Properties predicted by machine learning for possibly hypothetical materials

Crystal & Symmetry & Theory & Effective mass (holes) [m0] \\
\hline
ReBrF & I4/mmm & ML-r²SCAN+rVV10 & 4 \\
CaAl2GeO6 & R-3 & ML-r2SCAN & 4 \\
C17H15BN2O3 & P-1 & ML-r²SCAN+rVV10 & 8 \\
K2MoAs2O9 & P-1 & ML-r2SCAN & 13 \\
Cl$_4$I$_2$PdRb$_2$ & I4/mmm & ML-r²SCAN+rVV10 & 0.8 \\
C13H21NaO4 & P1 & ML-r²SCAN+rVV10 & 12 \\
hexagonal SnCuDy$_3$Se$_7$ & P6$_3$, no. 173 & ML-r2SCAN & 1.0 \\
Cu$_5$O$_4$Y & Cmmm & ML-r2SCAN & 1.8 \\
Cl$_8$SrY$_2$ & C2/m & ML-r2SCAN & 2.4 \\
C$_{13}$H$_{13}$ClN$_2$O$_3$ & P2$_1$ & ML-r²SCAN+rVV10 & 10 \\
Br$_8$Li$_5$Rb$_3$ & Pm & ML-r²SCAN+rVV10 & 2.5 \\
PuGdCu2O2S2 & P4mm & ML-r2SCAN & 7 \\